Rough figures, taken from calculations and perturbed at random

B4 zinc oxide, (In_Zn–F_O) defect complex
functional: approximate HSE
pair binding energy for (F_O-In_Zn)[+2] formed from F_O[+1] + In_Zn[+1] (positive means attraction): -0.52 eV

α-alumina, (Hᵢ–Hf_Al) defect complex
functional: approximate HSE
pair binding energy for (Hf_Al-Hᵢ)[−1] formed from Hf_Al[0] + Hᵢ[−1] (positive means attraction): 1.53 eV

monoclinic HfO2 (P21/c), Ti on Hf's site next to interstitial O
functional: approximate HSE
pair binding energy for neutral pair from neutral constituents (positive means attraction): -0.2 eV

zinc-blende gallium phosphide, (Zn_Ga–Zn_Ga) defect complex
functional: approximate HSE
pair binding energy for (Zn_Ga-Zn_Ga)[0] formed from Zn_Ga[−1] + Zn_Ga[−1] + 2 h⁺ (positive means attraction): 0.12 eV

monoclinic zirconia (No. 14), (La_Zr–Ge_Zr) defect complex
functional: approximate HSE
pair binding energy for (Ge_Zr-La_Zr)[0] formed from Ge_Zr[0] + La_Zr[0] (positive means attraction): 0.77 eV

diamond-cubic germanium (No. 227), (C_Ge–As_Ge) defect complex
functional: approximate HSE
pair binding energy for neutral pair from neutral constituents (positive means attraction): -0.35 eV

β-silicon nitride, (B_Si–B_Si) defect complex
functional: approximate HSE
pair binding energy for E_F at the CBM (positive means attraction): -1.06 eV

4H-silicon carbide, (Nᵢ–Hᵢ) defect complex
functional: approximate HSE
remark: N_i can rearrange into a lower defect
pair binding energy for neutral pair from neutral constituents (positive means attraction): 4.28 eV

hexagonal gallium nitride, (Hᵢ–P_N) defect complex
functional: approximate HSE
pair binding energy for neutral pair from neutral constituents (positive means attraction): 0.52 eV

cubic indium phosphide (No. 216), (S_P–O_P) defect complex
functional: approximate HSE
pair binding energy for E_F at the VBM (positive means attraction): -0.56 eV

diamond cubic silicon, (Se_Si–Pt_Si) defect complex
functional: approximate HSE
pair binding energy for (Pt_Si-Se_Si)[0] formed from Pt_Si[−1] + Se_Si[+1] (positive means attraction): 1.39 eV

cubic scandium oxide (No. 206), (Mg_Sc–F_O) defect complex
functional: approximate HSE
pair binding energy for E_F at midgap (positive means attraction): 0.13 eV